Estimates for ideal, clean interfaces

## orthorhombic platinum silicide (101) on a rhombohedral indium monoselenide (0001) substrate
estimated r2SCAN+rVV10 results
remark: this method failed a lab check: work of separation
work of separation: 0.5 J/m²

## cubic iridium (111) on a monoclinic zirconium tritelluride (001) substrate
estimated r2SCAN+rVV10 results
work of separation: 1.7 J/m²